Estimated by a model fitted to DFT

ML-predicted HSE06 run on cubic In2O3, scandium-hydrogen pair (Sc_{In}–H_{i}) finished: binding energy (positive if they attract) (between neutral defects) = 0.17 eV
surrogate HSE06 run on wurtzite GaN, boron-boron pair (BGa–BGa) finished: binding energy (positive if they attract) (B_Ga(0) + B_Ga(+1) → B_Ga–B_Ga(+1)) = 0.51 eV
ML-HSE06 run on orthorhombic Si2N2O (space group Cmc2_1, #36), indium-niobium pair (InSi–NbSi) finished: binding energy (positive if they attract) (between neutral defects) = 3.24 eV
ML-estimated HSE06 run on hafnon (HfSiO4), aluminum-aluminum pair (AlHf–AlSi) finished: binding energy (positive if they attract) (Al_Hf(0) + Al_Si(0) → Al_Hf–Al_Si(0)) = 1.08 eV
ML-HSE06 run on monoclinic InGaZnO4 (space group P2/m, #10), tin-tantalum pair (SnIn–TaIn), alloy in an ordered configuration finished: binding energy (positive if they attract) (Sn_In(+1) + Ta_In(+2) → Sn_In–Ta_In(+3)) = -0.55 eV
ML-predicted HSE06 run on HfZrO4 (space group Pc), Cd on Zr's site next to Y on Hf's site, an ordered alloy finished: binding energy (positive if they attract) (Fermi level at mid-gap) = -0.22 eV
ML-estimated HSE06 run on 4H-SiC (space group P63mc), Zn on C's site next to interstitial C finished: binding energy (positive if they attract) (Zn_C(0) + C_i(+1) → Zn_C–C_i(+1)) = 3.28 eV
estimated HSE06 run on diamond cubic Si (space group Fd-3m), interstitial K next to interstitial Si finished: binding energy (positive if they attract) (Fermi level at the conduction band's bottom) = 1.2 eV
surrogate HSE06 run on rhombohedral LaAlO3 (space group R-3c), Al on La's site next to interstitial K finished: binding energy (positive if they attract) (Al_La(0) + K_i(+1) → Al_La–K_i(+1)) = 0.54 eV
ML-HSE06 run on polar orthorhombic HfO2 (space group Pca2_1, #29), iodine-tantalum pair (IO–TaHf) finished: binding energy (positive if they attract) (I_O(+1) + Ta_Hf(-1) → I_O–Ta_Hf(0)) = 1.04 eV
estimated HSE06 run on theta-Al2O3, germanium-iron pair (Ge_{Al}–Fe_{i}) finished: binding energy (positive if they attract) (Ge_Al(0) + Fe_i(0) → Ge_Al–Fe_i(0)) = 0.93 eV
estimated HSE06 run on β-Ga2O3 (space group C2/m), Cu on Ga's site next to Mg on Ga's site finished: binding energy (positive if they attract) (Cu_Ga(-2) + Mg_Ga(-1) → Cu_Ga–Mg_Ga(-3)) = -0.74 eV
estimated HSE06 run on zinc-blende GaSb, aluminum-iron pair (AlGa–FeGa) finished: binding energy (positive if they attract) (Al_Ga(0) + Fe_Ga(-1) → Al_Ga–Fe_Ga(-1)) = 0.01 eV
ML-predicted HSE06 run on zinc-blende ZnSe (space group F-43m), Zr on Zn's site next to interstitial Ni finished: binding energy (positive if they attract) (Fermi level at the valence band's top) = -1.33 eV
surrogate HSE06 run on zinc-blende GaAs (space group F-43m), Sc on Ga's site next to Ti on Ga's site finished: binding energy (positive if they attract) (Sc_Ga(0) + Ti_Ga(0) → Sc_Ga–Ti_Ga(0)) = 0.04 eV
estimated HSE06 run on monoclinic ZrO2, beryllium-niobium pair (BeZr–NbZr) finished: binding energy (positive if they attract) (Be_Zr(-2) + Nb_Zr(0) → Be_Zr–Nb_Zr(-2)) = 0.18 eV
ML-HSE06 run on zinc-blende CdTe (space group F-43m), N on Te's site next to interstitial K finished: binding energy (positive if they attract) (between neutral defects) = 1.99 eV
ML-predicted HSE06 run on diamond-cubic Ge (space group Fd-3m), Cl on Ge's site next to Si on Ge's site finished: binding energy (positive if they attract) (Cl_Ge(0) + Si_Ge(0) → Cl_Ge–Si_Ge(0)) = 0.27 eV
ML-HSE06 run on wurtzite ZnO (space group P63mc), Y on Zn's site next to interstitial Cl finished: binding energy (positive if they attract) (Fermi level at mid-gap) = -0.36 eV
surrogate HSE06 run on α-quartz SiO2, cadmium-vacancy pair (CdSi–VSi) finished: binding energy (positive if they attract) (Cd_Si(-2) + v_Si(-2) → Cd_Si–v_Si(-4)) = -0.82 eV
ML-predicted HSE06 run on anatase TiO2 (space group I4_1/amd, #141), hafnium-hydrogen pair (Hf_{Ti}–H_{i}) finished: binding energy (positive if they attract) (between neutral defects) = -0.09 eV
ML-estimated HSE06 run on hexagonal La2O3 (space group P-3m1), C on O's site next to W on La's site finished: binding energy (positive if they attract) (C_O(-2) + W_La(-2) → C_O–W_La(-4)) = 0.83 eV
ML-HSE06 run on 2H-WSe2, copper-lithium pair (Cu_{i}–Li_{i}) finished: binding energy (positive if they attract) (Cu_i(+1) + Li_i(+1) → Cu_i–Li_i(+2)) = -0.31 eV
ML-predicted HSE06 run on rutile SnO2, tellurium-zirconium pair (TeO–ZrSn) finished: binding energy (positive if they attract) (between neutral defects) = 0.17 eV
ML-HSE06 run on zinc-blende InP (space group F-43m), B on In's site next to Ca on In's site finished: binding energy (positive if they attract) (B_In(0) + Ca_In(-1) → B_In–Ca_In(-1)) = 0.18 eV
estimated HSE06 run on diamond (C), sulfur-oxygen pair (S_{C}–O_{i}) finished: binding energy (positive if they attract) (between neutral defects) = 4.39 eV
ML-HSE06 run on tetragonal SrTiO3 (space group I4/mcm, #140), lanthanum-silicon pair (LaTi–SiSr) finished: binding energy (positive if they attract) (La_Ti(-1) + Si_Sr(+2) → La_Ti–Si_Sr(+1)) = 0.53 eV
ML-HSE06 run on cubic Cu2O (space group Pn-3m, #224), aluminum-vacancy pair (AlCu–VO) finished: binding energy (positive if they attract) (Al_Cu(+2) + v_O(0) → Al_Cu–v_O(+2)) = -0.35 eV
ML-predicted HSE06 run on wurtzite BeO, arsenic-lithium pair (AsO–LiBe) finished: binding energy (positive if they attract) (As_O(0) + Li_Be(-1) → As_O–Li_Be(-1)) = 0.12 eV
ML-estimated HSE06 run on ZrSiO4 (space group I41/amd), Ge on Si's site next to Li on Zr's site finished: binding energy (positive if they attract) (Ge_Si(0) + Li_Zr(+1) → Ge_Si–Li_Zr(+1)) = 0.37 eV
surrogate HSE06 run on cubic CaF2, boron-nitrogen pair (BCa–NF) finished: binding energy (positive if they attract) (B_Ca(-1) + N_F(-2) → B_Ca–N_F(-3)) = 0.78 eV
ML-predicted HSE06 run on beta-Si3N4, boron-vacancy pair (BSi–VSi) finished: binding energy (positive if they attract) (B_Si(-1) + v_Si(-3) → B_Si–v_Si(-4)) = -1.02 eV